Estimates, from a fitted model

Near room temperature, the ML-estimated fundamental band gap of La₂MnO₂S₂ is 1.42 eV.
What's the ML-estimated band gap of KLa₂O₆Ta? It's 3.97 electronvolts.